Surrogate-model predictions

Q: What does estimated HSE06 give for a nearest-neighbor pair of a Ta atom occupying a Ge site and a S atom occupying an O site in quartz-type GeO2 (remark: shallow levels aren't counted)?
A: The transition level above valence band (+1/0) is 4.7 eV.

Q: What does surrogate r2SCAN give for interstitially diffusing Co [+2] in BN [F-43m] (zinc-blende)?
A: The migration barrier is 1.41 eV.

Q: What does ML-predicted HSE06 give for Mn in place of one Al atom paired with Zn on the Al site in rhombohedral LaAlO3 [R-3c]?
A: The neutral complex dissociation energy is 1.47 eV.

Task: estimate the ML-HSE06 result for Se on O's site next to Ti on Zr's site in monoclinic ZrO2 [P21/c] (remark: shallow levels aren't counted).
Answer: depth of the -1/-2 level below the CBM 0.14 eV

Task: estimate the surrogate r2SCAN result for mobile interstitial Ni carrying total charge +2 in AlAs (zinc-blende).
Answer: migration barrier 0.71 eV

Q: What does ML-estimated HSE06 give for a nearest-neighbor pair of interstitial oxygen and selenium substituting for oxygen in alpha-quartz SiO2 [P3221] (remark: shallow levels aren't counted)?
A: The transition level above valence band (+2/+1) is 0.84 eV.

Q: What does surrogate HSE06 give for silicon substituting for aluminum next to a tin atom occupying an aluminum site in sapphire (Al2O3) (remark: shallow levels aren't counted)?
A: The energy of the -2/-4 transition above the valence band top is 8.09 eV.

Q: What does ML-HSE06 give for interstitial Ni directly beside Be occupying one Si site in 3C-SiC [F-43m] (remark: shallow levels aren't counted)?
A: The +1/0 level, VBM-referenced is 0.03 eV.